## Si (111)–TaS2 interface
ML-r2SCAN with HSE06 band edges results
remark: this method failed a lab check
n-type Schottky barrier height: 0.22 eV